Ti6RhAu in Pm-3 by ML-DFT-r2SCAN → Drude plasma energy ħΩ_p 2.71 eV
Ba4PtGe in C2/c by ML-DFT-r2SCAN → Drude plasma energy ħΩ_p 1.56 eV
La2Hg5Ga3 in Cmmm by ML-DFT-r2SCAN → Drude plasma energy ħΩ_p 3.82 eV
Cu5Ni2Zn in I4/mcm by ML-DFT-r2SCAN → Drude plasma energy ħΩ_p 5.39 eV
La2IrPt3Cr4 in P-4m2 by ML-DFT-r2SCAN → Drude plasma energy ħΩ_p 2.04 eV
CuZn3Ga in Cmcm by ML-DFT-r2SCAN → Drude plasma energy ħΩ_p 7.13 eV
V4NiAl4 in I4/mmm by ML-DFT-r2SCAN → Drude plasma energy ħΩ_p 2.57 eV
Ba6Bi2PS in P2_1/c by ML-r²SCAN+rVV10 → Drude plasma energy ħΩ_p 0.97 eV
Sr2Ni4As3Ge in P-4m2 by ML-DFT-r2SCAN → Drude plasma energy ħΩ_p 4.16 eV
Ru5Si3 in Cm by ML-DFT-r2SCAN → Drude plasma energy ħΩ_p 2.65 eV
Sc5Co4Al in P4/mmm by ML-DFT-r2SCAN → Drude plasma energy ħΩ_p 3.40 eV
BaMgAu2Y in I-4m2 by ML-DFT-r2SCAN → Drude plasma energy ħΩ_p 3.37 eV
VAuTi in P4/nmm by ML-DFT-r2SCAN → Drude plasma energy ħΩ_p 3.31 eV
Zr6Fe2In in Immm by ML-DFT-r2SCAN → Drude plasma energy ħΩ_p 1.84 eV
Zr9Ge2C5 in I222 by ML-DFT-r2SCAN → Drude plasma energy ħΩ_p 2.31 eV
LuPtAl in Pnma by ML-DFT-r2SCAN → Drude plasma energy ħΩ_p 3.96 eV
WFe4SiB2 in I4/mcm by ML-DFT-r2SCAN → Drude plasma energy ħΩ_p 2.77 eV
YCuGe2 in P4/nmm by ML-DFT-r2SCAN → Drude plasma energy ħΩ_p 5.08 eV
MgZnSn in Pnma by ML-DFT-r2SCAN → Drude plasma energy ħΩ_p 4.31 eV
Ca4ScMn3Ag2Rh6 in Cm by ML-DFT-r2SCAN → Drude plasma energy ħΩ_p 2.57 eV
Sc23NbZn6NiRu3 in I-4m2 by ML-DFT-r2SCAN → Drude plasma energy ħΩ_p 1.21 eV
Cs3Hg6Rb in R-3m by ML-r²SCAN, from the Fermi surface → mean plasma energy ħω_p 2.00 eV
La4Pd3Al16 in P4/mmm by ML-DFT-r2SCAN → Drude plasma energy ħΩ_p 2.93 eV
Pd3NbP2 in Pm by ML-DFT-r2SCAN → Drude plasma energy ħΩ_p 2.38 eV
Ge2PdInB in C2/m by ML-DFT-r2SCAN → Drude plasma energy ħΩ_p 4.48 eV
BaAu10Sb in Pmmm by ML-DFT-r2SCAN → Drude plasma energy ħΩ_p 4.21 eV
Sr2Pt3CuGa4 in P-4m2 by ML-DFT-r2SCAN → Drude plasma energy ħΩ_p 4.71 eV
HfGaFe8SnPd in F-43m by ML-DFT-r2SCAN → Drude plasma energy ħΩ_p 3.09 eV
Hf6C2S in P-31m by ML-DFT-r2SCAN → Drude plasma energy ħΩ_p 2.79 eV
Ti4V2Al3C3 in C2/c by ML-DFT-r2SCAN → Drude plasma energy ħΩ_p 2.67 eV
YMgZn10 in Pmmm by ML-DFT-r2SCAN → Drude plasma energy ħΩ_p 5.28 eV
CuNb2Ni9 in P-1 by ML-DFT-r2SCAN → Drude plasma energy ħΩ_p 2.55 eV